Within ML-r²SCAN, quasi-harmonic to first order, TaFe4B2 [Cmmm] is found to have a mean linear thermal expansion at 300 K by r2SCAN of 7.8 10⁻⁶/K.